Neither calculated nor measured, every value below is a machine-learned model's estimate of what the named method would find. Some random noise has been added.

The value we adopt for the ML-estimated HSE06 association energy (neutral defects, positive = bound) of a Mo interstitial defect paired with an As substitutional on O in A-La2O3 is 2.8 eV.
Next is substitutional C on the Si site at an interface site in the a-La0.9Ga0.1O1.5/SiGe (100) stack (remark: an idealized interface; a learned potential made the glass), where ML-estimated r2SCAN puts the energy of segregation (dopant at the optimal interface site minus dopant in the semiconductor) at -1.11 eV.
According to ML-estimated HSE06, the complex binding energy for neutral defects (positive = bound) for a Br–Ag defect pair (Br_Se–Ag_W) in 2H-tungsten diselenide equals about 2.16 eV.
The table lists the ML-estimated r2SCAN+rVV10 relaxed work of separation for the CoAl (110)/V-ended VB2 (0001) interface with 4.7e14 atoms/cm² of H (remark: this method has passed no lab check, and failed one on pairs that react) as 4.2 J/m^2.
For an overlayer of In (101) on Ni2Si (210) with 9.7e14 atoms/cm² of O at the buried interface (remark: this method has passed no lab check, and failed one on pairs that react), ML-estimated r2SCAN+rVV10 gives the relaxed film-substrate work of separation as about 1.66 J/m^2.
For the Zn-Sc pair (Zn_{Mo}–Sc_{i}) in molybdenite (MoS2) (P63/mmc, hexagonal), the ML-estimated HSE06 pairing energy (positive means attraction) for neutral defects is 3.18 eV.
Note that the ML-estimated HSE06 pairing energy (neutral defects, > 0 is attractive) for Bi_Si-Ca_Si in zinc-blende Si₀.₅Ge₀.₅ (ordered alloy) is 1.3 eV.
Checked the ML-estimated r2SCAN interface segregation energy (referenced to the dopant inside the semiconductor, negative if the best interface site attracts it) for a substitutional Be atom in the interfacial region of a-Lu0.8Nb0.2O1.7/Ge (100) (remark: an idealized interface; a learned potential made the glass) and got about -2.2 eV.
For a system consisting of Bi_C–V_C in 4H-silicon carbide, the ML-estimated HSE06 E_b (positive if bound) for neutral pair from neutral constituents is about 2.0 eV.
For Sc on Zn's site next to Y on Zn's site in zinc-blende ZnSe (F-43m), ML-estimated HSE06 gives the association energy (neutral defects, positive means attraction) as 0.7 eV.
